Estimates for ideal, clean interfaces

Within ML-predicted r2SCAN+rVV10, cubic Ag (100)/cubic ZnAl2O4 (100) (remark: this method failed a lab check: work of separation) is found to have a work of separation per unit area of 1.1 J m-2.